Predictions of a model fitted to DFT for materials that may not exist.

Crystal & Space group & Theory & Plasma frequency [eV] \\
\hline
AlCu$_4$Pr & P-6m2, #187 & ML-r2SCAN & 4.75 \\